## CuNb4O5F (space group P4/mmm)
ML-DFT (r2SCAN) results
shear modulus μ: 98 GPa

## Hg2LaGaO5 (space group Fmmm, No. 69)
ML-DFT (r2SCAN) results
hole effective mass: 1.68 m_0

## Cr5Ni6Al (space group Immm, No. 71)
ML-DFT (r2SCAN) results
intraband plasma frequency: 2.19 eV

## amorphous Te71B18Sc11 oxynitride with 46% N
ML-r²SCAN+rVV10 results
remark: a learned potential made the glass
volumetric mass density: 4.80 g/cc